Predictions of a model fitted to DFT for real and hypothetical materials (not first-principles results):

K2CrRh2S6 (10-1) (C2/m)
functional: ML-r2SCAN
work function: 4.72 eV